Estimated by a model fitted to DFT

baddeleyite-type HfO2, nearest-neighbour pair of one Sc atom in place of a host Hf atom and a single Be interstitial
functional: ML-estimated HSE06
association energy for Sc_Hf(-1) + Be_i(0) → Sc_Hf–Be_i(-1): 0.21 eV